Zn3Bi (Pm-3m), (110) surface plane | ML-DFT-PBEsol | work function: 4.21 eV
orthorhombic PbCl2(100) contacted by hexagonal Dy(10-10) | ML-r2SCAN+rVV10 with HSE06 band edges (remark: this method failed a lab check; 4f levels left out) | electron barrier: 1.06 eV
CeCuSi2O6 (P2/m) | ML-r2SCAN+U | predicted band gap: 1.59 eV
Bi(SeO3)Br (Pnma) | ML-DFT-r2SCAN (remark: without LO-TO splitting) | highest zone-center phonon: 818 cm⁻¹
ScZnC2 (I4mm), (001) surface | an ML model of the study of adsorption in HSE06+D4 (starting from r2SCAN+rVV10's structures) | adsorption energy of CO by HSE06+D4: -1.25 eV
Mo2As4W3N5 (C2/c) | ML-r2SCANh | predicted band gap: 0.08 eV
Y3VSb6S2 (Pm) | ML-r2SCAN+rVV10 | plasma frequency: 3.64 eV
melt-quenched amorphous Si41Sb20S39 | an ML model of a learned potential | density: 3.01 g/cm³
ZnCoF6 (R-3) | ML-r2SCAN+U | shear modulus: 34.1 GPa
RbVO(P2O7) (P2_1/c), substitutional Ti on the vanadium site (Ti_V) | ML-r2SCAN with HSE06 band edges (remark: further charges may be stable) | transition level above valence band (0/-1): 1.71 eV
TiB2 (P6/mmm), neutral B vacancy, B-rich | ML-DFT-r2SCAN | formation energy: 3.51 eV
YTiSbO6 (P-31c) | ML-evGW0 | predicted band gap: 5.62 eV
Y7SbO12 (R-3) | ML-r2SCAN+rVV10 | bulk modulus: 147 GPa
ScBe2C2 (P-3m1), (21-32) surface plane | ML-DFT-r2SCAN | adsorption energy of F by r2SCAN: -2.06 eV
ZrVSi/Si(100) interface, with P segregation | ML-DFT-r2SCAN | interface energy: 0.61 J/m²
Ag(001)/ZrO2-ended BaZrO3(001) (cubic perovskite type) stack | ML-r2SCAN+rVV10 (remark: this method failed a lab check) | work of separation: 0.88 J/m²
Cs2BaTiSe5 (Pnma), (100) surface plane, from the bulk band edges | ML-DFT-HSE06 | ionization energy: 4.50 eV
P21/c La2SiO5(010) on Fm-3m TbN(100) | ML-r2SCAN+rVV10 (remark: this method failed a lab check) | work of separation: 0.89 J/m²
Ti3Zn (Pm-3m) | ML-DFT-r2SCAN | formation energy: -0.11 eV per atom
melt-quenched amorphous Sn17Te73Se10 | ML-r2SCAN+rVV10 (remark: a learned potential made the glass) | density: 5.83 g/cm³
Rb3Tl(BF4)4 (P2_1/m), (410) surface plane | ML-DFT-r2SCAN | surface energy: 0.16 J/m²
TiSe2 (P2_1/c), Se-on-Ti antisite defect (Se_Ti), growth conditions most conducive to defect formation | ML-r2SCAN+rVV10 with HSE06 band edges (remark: further charges may be stable) | formation energy with Fermi level in mid gap: 1.65 eV
HfTi15Tl2Te3S (P-3m1), (0001) surface plane | ML-DFT-r2SCAN | surface energy: 1.15 J/m²
melt-quenched amorphous Y32As23Ga7S38 | ML-r2SCAN+rVV10 (remark: a learned potential made the glass) | Young's modulus: 60 GPa
melt-quenched amorphous 77SiO2–23BaO (mol%) | ML-DFT-HSE06 (remark: a learned potential made the glass) | predicted gap with tail states: 5.40 eV
Sr2(BO3)Br (P-3m1) | ML-r2SCAN, without spin-orbit coupling, over all directions | electron effective mass: 0.47 electron masses
MgTaNbO6 (P2_12_12) | ML-DFT-HSE06 (remark: without LO-TO splitting) | highest zone-center phonon: 898 cm⁻¹
melt-quenched amorphous 90.1GeO2–7.1Sc2O3–2.7Y2O3 (mol%) | an ML model of a learned potential | density: 3.48 g/cm³
cubic NaF(100)/monoclinic CaTiSiO5(100) interface | ML-r2SCAN+rVV10 with HSE06 band edges | valence offset (film less substrate): -1.71 eV
LiGdGe2N4 (Pca2_1), (012) surface plane | ML-DFT-r2SCAN | surface energy: 1.63 J/m²
NaLaSiS4 (P21) | ML-r2SCAN+rVV10 | formation energy: -1.62 eV per atom
Rb6IBr5 (C2/m) | ML-r2SCAN+rVV10 | electron effective mass: 0.37 electron masses